Machine-learning estimates, not calculations

Pt3Sn(111)/MgO(110) interface / ML-predicted r²SCAN+rVV10 (remark: this method failed a lab check: a work of adhesion's change between two substrates) / ideal work of separation (W_sep): 1.8 J/m2
Fm-3m Co(110) on Fm-3m LaBi(100) / ML-predicted r²SCAN+rVV10 / separation work: 2 J/m2
I41md TaP(001) on Pm-3m LaPd3(100) / ML-predicted r²SCAN+rVV10 / separation work: 4.4 J/m2
film of BaBr2(001) [Pnma] on TlBiS2(0001) [R-3m] / ML-predicted r²SCAN+rVV10 / separation work: 0.3 J/m2
film of BaTiO3(100) [Amm2] on Na2O(111) [Fm-3m] / ML-predicted r²SCAN+rVV10 / separation work: 1.3 J/m2
film of InSe(0001) [R3m] on SiC(111)A [F-43m] / ML-predicted r²SCAN+rVV10 / separation work: 0.6 J/m2
film of Ag(100) [Fm-3m] on CoGa(110) [Pm-3m] / ML-predicted r²SCAN+rVV10 / separation work: 2.3 J/m2
I4/mcm Mo5Ge3(101) on P-3m1 ZrS2(0001) / ML-predicted r²SCAN+rVV10 (remark: this method failed a lab check: work of separation) / separation work: 1.4 J/m2
film of V3Sn(100) [Pm-3n] on Ca4As2O(001) [I4/mmm] / ML-predicted r²SCAN+rVV10 (remark: this method failed a lab check: work of separation) / separation work: 1.4 J/m2
Ru(0001) on PtSi(011) (MnP structure) / ML-predicted r²SCAN+rVV10 (remark: this method has passed no lab check, and failed one on pairs that react) / ideal work of separation (W_sep): 3.8 J/m2
film of MoP(10-11) [P-6m2] on Ca2PI(0001) [R-3m] / ML-predicted r²SCAN+rVV10 (remark: this method failed a lab check: work of separation) / separation work: 0.5 J/m2
Ni(111)/Nb2O5(100) interface / ML-predicted r²SCAN+rVV10 (remark: this method failed a lab check: a work of adhesion's change between two substrates) / ideal work of separation (W_sep): 1.3 J/m2
film of Y5Ge3(0001) [P63/mcm] on Nb4AlC3(0001) [P63/mmc] / ML-predicted r²SCAN+rVV10 / separation work: 3.3 J/m2
Ce(001)/MoB(110) interface / ML-predicted r²SCAN+rVV10 (remark: this method has passed no lab check, and failed one on pairs that react) / ideal work of separation (W_sep): 3.3 J/m2
Pd(111)/InTaO4(−111) interface / ML-predicted r²SCAN+rVV10 (remark: this method failed a lab check: a work of adhesion's change between two substrates) / ideal work of separation (W_sep): 1.3 J/m2
film of ScGe2(001) [Cmcm] on TlAgTe(100) [Pnma] / ML-predicted r²SCAN+rVV10 (remark: this method failed a lab check: work of separation) / separation work: 0.8 J/m2